Properties predicted by machine learning for real and hypothetical materials:

| Crystal | Space group | Case | Theory | Remark | Result |
|---|---|---|---|---|---|
| Ca(111) on MoB(112) (α-MoB structure) | - | - | ML-r2SCAN+rVV10 | this method failed a lab check | interface separation energy 2.41 J m⁻² |
| Mg₉Zn₂O₁₀(OH)F | No. 166 | - | ML-HSE06 | - | estimated Eg 4.99 eV |
| LaY₂Si₄ (100) surface | No. 71 | - | ML-r2SCAN | - | vacuum work function 3.44 eV |
| SrCa₃La₉Y₃Si₁₆ | No. 11 | - | ML-r2SCAN | - | rigidity modulus 45.5 GPa |
| CaGeN₂ | No. 33 | temperature: 300 K | ML-r2SCAN | - | isotopically pure lattice thermal conductivity 10.2 W/m-K |
| TiAuSi (012) surface | No. 62 | - | ML-r2SCAN+rVV10 | - | vacuum work function 4.46 eV |
| non-crystalline Bi₄₇Ga₁₃Se₄₀ | - | - | ML-r2SCAN with HSE06's shift | a learned potential made the glass; this method failed a lab check | estimated Eg (Tauc) 0.81 eV |
| Lu2AgGa3 | R-3m | (02-21) surface | an ML model of the study of adsorption in HSE06+D4 (starting from r2SCAN's structures) | - | adsorption energy of oxygen from HSE06 with the D4 dispersion correction -2.35 eV |
| Li₁₁Hf₂BiSe₈ (100) surface | No. 14 | - | ML-r2SCAN | - | valence band maximum below the vacuum level 4.12 eV |
| Pb(100)/monolayer PdSe₂ | - | - | ML-r2SCAN+rVV10 | - | unrelaxed work of adhesion 0.48 J m⁻² |
| TlNbOCl₄ | No. 5 | - | ML-HSE06 | - | ε_inf 4.11 |
| crystalline VC deposited on amorphous Al₂O₃, with 2 interfacial O atoms per nm² | - | - | ML-r2SCAN | a learned potential made the glass | unrelaxed W_sep 1.99 J m⁻² |